{"formula": "antifluorite beryllium carbide", "case": "(331) facet, from the bulk band edges", "xc": "ML-r2SCAN", "ionization potential (IP) [eV]": 4.19}